melt-quenched amorphous 83.5Bi2O3·16.5GeO2 was studied in ML-r²SCAN+rVV10 (remark: a learned potential made the glass), where its mass density equals 8.11 g/cc.